Surrogate-model predictions

## P21/m MoTe2(001) on P63mc CdSe(10-10)
ML-r2SCAN+rVV10 results
remark: this method failed a lab check: work of separation
ideal work of separation: 0.3 J/m^2